Estimated by a model fitted to DFT

* cubic SrMg(100) on an orthorhombic palladium monosilicide (011) substrate: ML-predicted r²SCAN+rVV10 work of separation 2.42 J m-2
* hexagonal strontium(0001) on an orthorhombic scandium monogermanide (001) substrate: ML-predicted r²SCAN+rVV10 work of separation 1.43 J m-2
* cubic MgAu(100) on a cubic Ta3Al2C(100) substrate: ML-predicted r²SCAN+rVV10 work of separation 3.21 J m-2
* hexagonal InGaO3(0001) on a trigonal praseodymium(III) oxide (0001) substrate: ML-predicted r²SCAN+rVV10 work of separation 1.37 J m-2
* CsCl-type HoHg(100) on a cubic ZrRh3(100) substrate: ML-predicted r²SCAN+rVV10 work of separation 4.2 J m-2
* tetragonal nickel fluoride (100) on a rhombohedral RbNdO2(10-14) substrate: ML-predicted r²SCAN+rVV10 work of separation 0.69 J m-2
* Heusler Co2FeGa(111) on an orthorhombic YGe(111) substrate: ML-predicted r²SCAN+rVV10 work of separation 3.29 J m-2
* cubic V3Sb(110) on a hexagonal titanium(10-10) substrate: ML-predicted r²SCAN+rVV10 work of separation 5.08 J m-2
* tetragonal pentamolybdenum trisilicide (110) on a rhombohedral RbLaSe2(10-14) substrate: ML-predicted r²SCAN+rVV10 (remark: this method failed a lab check: work of separation) work of separation 1.05 J m-2
* film of titanium aluminide (101) on corundum-type gallium oxide (0001): ML-predicted r²SCAN+rVV10 (remark: this method failed a lab check: a work of adhesion's change between two substrates) work of separation 2.04 J m-2
* cubic YPd3(100) on a tetragonal yttrium tetraboride (100) substrate: ML-predicted r²SCAN+rVV10 work of separation 2.95 J m-2
* trigonal silicon ditelluride (01-11) on a cubic lithium selenide (111) substrate: ML-predicted r²SCAN+rVV10 (remark: this method failed a lab check: work of separation) work of separation 0.22 J m-2
* AlB2-type yttrium disilicide (10-10) on a chalcopyrite silver gallium telluride (103) substrate: ML-predicted r²SCAN+rVV10 (remark: this method failed a lab check: work of separation) work of separation 0.74 J m-2
* monoclinic lithium orthotantalate (001) on a cubic zinc gallate (100) substrate: ML-predicted r²SCAN+rVV10 work of separation 1.62 J m-2
* cubic potassium bromide (110) on a monoclinic zinc tungstate (010) substrate: ML-predicted r²SCAN+rVV10 work of separation 0.41 J m-2
* P4/ncc Sr3SiO5(100) on P4/mmm K2PtCl4(201): ML-predicted r²SCAN+rVV10 work of separation 0.67 J m-2
* Cmcm NbB(010) on Fm-3m KF(100): ML-predicted r²SCAN+rVV10 (remark: this method failed a lab check: work of separation) work of separation 0.35 J m-2
* rhombohedral KYS2(0001) on an orthorhombic yttrium fluoride (101) substrate: ML-predicted r²SCAN+rVV10 work of separation 0.34 J m-2
* F-43m Li2AgSb(110) on Pnma Ca3SiO(100): ML-predicted r²SCAN+rVV10 work of separation 1.02 J m-2
* trigonal AgScSe2(0001) on an orthorhombic barium zinc oxysulfide (110) substrate: ML-predicted r²SCAN+rVV10 work of separation 1.13 J m-2
* hexagonal Ta2AlC(0001) on a bcc radium(100) substrate: ML-predicted r²SCAN+rVV10 work of separation 1.5 J m-2
* Pnma Cr3C(010) on P63/mmc Ti2AlC(0001): ML-predicted r²SCAN+rVV10 work of separation 5.45 J m-2
* fcc palladium(110) on an anti-Ruddlesden-Popper Ca4P2O(101) substrate: ML-predicted r²SCAN+rVV10 (remark: this method failed a lab check: work of separation) work of separation 2.65 J m-2
* film of ruthenium aluminide (110) on B-terminated scandium diboride (11−21): ML-predicted r²SCAN+rVV10 (remark: this method has passed no lab check, and failed one on pairs that react) work of separation 4.19 J m-2